ML-HSE06 gives orthorhombic BiLiOSe (Pca21, orthorhombic) an estimated band gap of 1.55 eV.
ML-r2SCAN gives Ti3W2Si3 (P63/mcm) a plasma frequency of 2.60 eV.
ML-r2SCAN+rVV10 gives P4/mmm FePt(001) on P63mc GaN(11-20) (remark: this method failed a lab check) a work of separation of 2.83 J/m².
ML-r2SCAN predicts that tetragonal GaRuMnV (P4mm, tetragonal) has a shear modulus of 81 GPa.